Surrogate-model predictions

ML-predicted HSE predicts that interstitial Na next to interstitial vanadium (V, which isn't a vacancy) in monoclinic ZrO2 [P21/c] (remark: shallow levels aren't counted) has an ε(2+/1+) − Ev of 3.86 eV.
ML-predicted HSE06 gives a single H interstitial next to the S_Si substitutional defect in 4H-SiC [P63mc] (remark: shallow levels aren't counted) a transition level above valence band (0/-1) of 2.7 eV.
estimated HSE06 gives a complex of C at an O site and S substituting for O in α-Al2O3 [R-3c] (remark: shallow levels aren't counted) an energy of the +3/+2 transition above the valence band top of 1.93 eV.
surrogate HSE06 predicts that the K_Ca-C_i pair in CaF2 [Fm-3m] (remark: shallow levels aren't counted) has a E(0/-1) − E_VBM of 5.35 eV.
surrogate HSE06 predicts that Be at a Zn site next to Cu in place of one Zn atom in wurtzite ZnO (remark: shallow levels aren't counted) has a thermodynamic +1/0 level above the valence band of 0.2 eV.
ML-estimated HSE06 gives a complex of one O atom in place of a host C atom and one F atom in an interstitial position at nearest-neighbour separation in diamond (remark: shallow levels aren't counted) a transition level for -1/-2 relative to the VBM of 5.24 eV.
ML-predicted HSE06 gives a complex of the C_i defect and an interstitial Si atom at nearest-neighbour separation in diamond cubic Si [Fd-3m] (remark: shallow levels aren't counted) a ε(+1/0) above the valence band maximum of 0.57 eV.
ML-predicted HSE06 predicts that I on Te's site next to Ti on Cd's site in zinc-blende CdTe [F-43m] (remark: shallow levels aren't counted) has a transition level above valence band (+3/+1) of 0.31 eV.
estimated HSE06 predicts that As replacing an In atom paired with Ga in place of one P atom in zinc-blende InP (remark: shallow levels aren't counted) has a transition level above valence band (+1/0) of 0.43 eV.
surrogate HSE06 predicts that antimony replacing a gallium atom beside carbon on the oxygen site in β-Ga2O3 (remark: shallow levels aren't counted) has a transition level above valence band (+6/+2) of 1.66 eV.
surrogate HSE06 gives a nearest-neighbor pair of substitutional W on the Hf sublattice and Sn at a Hf site in HfO2 [Pca21] (remark: shallow levels aren't counted) a E(-5/-6) − E_VBM of 5.62 eV.
ML-HSE06 predicts that the Fe_i defect paired with a single Na atom replacing Mg at nearest-neighbour distance in rock-salt MgO (remark: shallow levels aren't counted) has a E(+1/0) − E_VBM of 3.16 eV.